Estimates, from a fitted model

For each compound: ML-estimated microhardness [GPa]; ML-estimated ΔH_f [eV/atom]; ML-estimated mean atomic volume [Å³]; ML-estimated thermal conductivity κ [W/(m K)]; ML-estimated Debye temperature Θ_D [K]
GdGa₆ 3.30 -0.35 19.33 19.1 280
HgMn2 2.54 -0.01 16.70 15.5 260
Zr0.7Ta0.3B2 22.4 -1.00 9.78 94 810
Y₃AlC₂ 6.3 -0.55 19.50 8.3 440
Ir2F6O 5.01 -1.47 12.69 3.75 240
Yb₂Ni₇ 3.55 -0.31 13.56 21.3 310
Ga₇Tb₃Re 4.63 -0.59 19.01 12.0 300
Hf₀.₁Nb₀.₉Ga 8.0 -0.41 16.60 11.1 390
K2BaSiGa2S7 2.47 -1.41 25.6 0.74 240
ScNbTiCoZr 4.77 -0.20 18.32 12.1 300
CaTi₀.₉₈Hf₀.₀₂O₃ 9.0 -3.46 11.24 3.69 630
CdGa₂SiSe₆ 3.45 -0.72 25.1 0.96 220
TiZn₀.₉Fe₀.₁O₃ 7.4 -2.69 10.65 3.39 550
Ir₂As 8.8 -0.15 15.16 37.5 280
Mo₅Ga₃ 8.0 -0.14 15.04 14.5 430
Cr₃N₂ (Pnma) 16.7 -0.53 9.27 13.2 680
NiBiO 4.89 -0.70 15.47 18.4 230
NiGa₂ (Fm3̄m) 4.34 -0.34 14.90 75 330
FeCuNiPd (Fm3̄m) 2.24 -0.09 12.54 78 330
HoGaCuS₃ 3.56 -1.33 20.0 1.26 280
GeRu₂O₆ 15.5 -1.33 10.17 15.3 580
SrLaCuS₃ 2.65 -1.95 23.1 1.30 280
Yb₆Li₃Ag₃Ge₄S₂₀ 3.03 -1.30 21.1 1.34 260
Li₂CoAgAs₂ 3.52 -0.40 15.97 5.0 260